Crystal & Space group & Case & Theory & Remark & Result \\
\hline
amorphous (HfO$_2$)$_{0.69}$(TiO$_2$)$_{0.31}$ & - & - & ML-r2SCAN+rVV10 & a learned potential made the glass & Young's modulus 143 GPa \\
BiNi$_4$O$_8$ & R$\bar{3}$m & - & ML-r2SCAN meta-GGA & - & ΔH$_f$ -1.00 eV per atom \\
In0.4375Al0.5625As0.375P0.625/InAs0.4375P0.5625 on In0.36Ga0.64As(110) & - & - & ML-HSE06 + spin-orbit coupling & this method failed a lab check & valence band offset E$_v$(In$_{0.4375}$Al$_{0.5625}$As$_{0.375}$P$_{0.625}$) − E$_v$(InAs$_{0.4375}$P$_{0.5625}$) -0.44 eV \\
La3Cd on amorphous ZrO2 & - & - & ML-r2SCAN meta-GGA & a learned potential made the glass & unrelaxed work of adhesion 3.60 J/m² \\
amorphous Ca58Si42 oxide & - & - & ML-r2SCAN meta-GGA & a learned potential made the glass & ε(0) 9.7 \\
Ge/Ga$_{0.4375}$Al$_{0.5625}$As, pseudomorphic on GaAs(110) & - & - & ML-HSE06 + spin-orbit coupling & this method failed a lab check & valence band offset E$_v$(Ge) − E$_v$(Al$_{0.5625}$Ga$_{0.4375}$As) 0.97 eV \\
bilayer ZrTeS & - & - & ML-r2SCAN+rVV10 & this method failed a lab check & work of adhesion (W$_{ad}$) 0.283 J/m² \\
zircon-type ZrSiO$_4$(110) deposited on cubic MgAl$_2$O$_4$(110) & - & - & ML-r2SCAN+rVV10 & this method failed a lab check & ideal work of separation (W$_{sep}$) 2.19 J/m² \\
Ba2NbS4 & P63mc & - & ML-HSE06 hybrid DFT & - & predicted energy band gap 0.26 eV \\
Mg$_3$Ag$_4$Ga$_2$ & C2/m & - & ML-r2SCAN meta-GGA & - & Drude plasma frequency 6.25 eV \\
cubic TiNiSn(110)/orthorhombic InPO$_4$(010) heterostructure & - & - & ML-r2SCAN+rVV10 with HSE06 band edges & - & valence band offset E$_v$(TiNiSn) − E$_v$(InPO$_4$) 2.77 eV \\
β-Ga$_2$O$_3$/β-AlGaO$_3$, pseudomorphic on β-AlIn$_{0.25}$Ga$_{0.75}$O$_3$(010) & - & - & an ML model of a dielectric-dependent hybrid + spin-orbit coupling & this method failed a lab check & conduction band offset E$_c$(β-AlGaO$_3$) − E$_c$(β-Ga$_2$O$_3$) 1.11 eV \\
amorphous (SnO$_2$)$_{0.79}$(ZnO)$_{0.16}$(HfO$_2$)$_{0.05}$ & - & - & ML-r2SCAN meta-GGA & a learned potential made the glass & ε(0) 14.9 \\
amorphous Ge18Se66Te16 & - & - & ML-r2SCAN+rVV10 & a learned potential made the glass & Young's modulus 14.3 GPa \\
Sc2AlMg3 & Fmmm & - & ML-r2SCAN meta-GGA & - & ΔH$_f$ -0.14 eV per atom \\
Rb₂KAlCl₆ & Fm3̄m & - & ML-r2SCAN+rVV10 & - & modulus of elasticity in shear 10.7 GPa \\
CrOBr & P$\bar{6}$ & - & ML-r2SCAN meta-GGA & without LO-TO splitting & ω$_{max}$(Γ) 581 cm⁻¹ \\
Mg$_3$Mn$_2$H$_3$NF$_4$ & C222$_1$ & neutral missing Mg atom ($\mathrm{v_{Mg}}$), Mg-rich & ML-r2SCAN meta-GGA & - & formation enthalpy 3.19 eV \\
CsSnSb & P3m1 & (11-20) surface & ML-r2SCAN meta-GGA & - & surface energy per unit area 0.29 J/m² \\
amorphous (ZnO)$_{0.728}$(Al$_2$O$_3$)$_{0.156}$(SiO$_2$)$_{0.116}$ & - & - & ML-r2SCAN+rVV10 & a learned potential made the glass & per-atom formation energy -2.24 eV per atom \\
Sr$_2$InWO$_6$ & P2$_1$/c & - & ML-HSE06, on the structure from r2SCAN+U & - & high-frequency dielectric constant ε$_∞$ 4.29 \\
Fe(TeO$_3$)F & P2$_1$/c & (001) surface plane, from the bulk band edges & ML-HSE06 hybrid DFT & - & VBM depth below vacuum 7.30 eV \\
SrCu2GeS4 & I-42m & (100) surface & ML-r2SCAN+rVV10 & - & VBM depth below vacuum 5.24 eV \\
Fm-3m SrO(100) on Fm-3m Rb2PtCl6(100), fit 2 & - & - & ML-r2SCAN+rVV10 with HSE06 band edges & - & valence band offset E$_v$(SrO) − E$_v$(Rb$_2$PtCl$_6$) 1.41 eV \\
CsBe$_2$GaF$_8$ & R$\bar{3}$m & - & ML-r2SCAN meta-GGA & - & electron band mass 0.65 m_0 \\
La$_3$ZnIn$_3$ & R$\bar{3}$m & - & ML-r2SCAN meta-GGA & - & modulus of elasticity in shear 26.6 GPa \\
β-Al$_{0.25}$In$_{0.5}$Ga$_{1.25}$O$_3$/β-Ga$_{1.75}$Al$_{0.25}$O$_3$, pseudomorphic on β-Al$_{0.5}$Ga$_{1.5}$O$_3$(001) & - & - & an ML model of a dielectric-dependent hybrid + spin-orbit coupling & this method failed a lab check & valence band offset E$_v$(β-Al$_{0.25}$In$_{0.5}$Ga$_{1.25}$O$_3$) − E$_v$(β-Al$_{0.25}$Ga$_{1.75}$O$_3$) 0.24 eV \\
ScGa$_3$ & Pm$\bar{3}$m & (111) surface plane & ML-RPBE & - & E$_{ads}$(H) from RPBE 0.14 eV \\
Sn$_3$Ge$_3$Se$_4$S$_2$ & P4/mbm & - & ML-r2SCAN+rVV10 & - & modulus of elasticity in shear 26.2 GPa \\
Y impurity in Ni at T = 750 K & - & - & ML-r2SCAN meta-GGA & - & free energy change per solute atom on segregation from the bulk to grain boundaries -1.68 eV \\
Mg$_{10}$Zn$_{10}$Ge$_2$Si$_{18}$AsN$_{39}$ & P1 & - & ML-DD-r2SCANH with spin-orbit coupling & - & predicted energy band gap 4.34 eV \\
Eu$_3$AuSiS$_7$ & P6$_3$ & - & ML-r2SCAN meta-GGA & - & K$_0$ 55 GPa \\